Machine-learning estimates for real and hypothetical materials (not calculations):

At the ML-r2SCAN+U and HSE06 level, TbFe3(AcO3)4 in #155 shows a static εr of 36.0.

According to ML-r2SCAN and r2SCAN+rVV10, BaH4P2O6 in P-1 has a static εr of 6.07.

At the ML-r2SCAN level, Li2GeSe3 in #36 shows a static εr of 8.0.

At the ML-r2SCAN and HSE06 level, Ba2As6O11 in #1 shows a static εr of 11.2.

At the ML-r2SCAN and HSE06 level, Tb2FeGe4O12 in P-1 shows a static εr of 10.0.

According to ML-r2SCAN and HSE06, BaPdSc2O6 in #149 has a static εr of 13.8.

According to ML-r2SCAN, BaFe2PdSe4 in #2 has a static εr of 19.2.

At the ML-r2SCAN+U, with PBEsol+U's ε∞ level, TcO2 in P21/c shows a static εr of 22.9.

At the ML-r2SCAN level, BaSc4Nb2F21 in Cmmm shows a static εr of 9.3.

At the ML-r2SCAN, with HSE06's ε∞ level, Gd6LuScGe6O24 in #82 shows a static εr of 16.8.

According to ML-r2SCAN+rVV10, Ga7S10 in #71 has a static εr of 9.4.

At the ML-r2SCAN level, Rb2Hf2Sb2MoO11 in #227 shows a static εr of 37.4.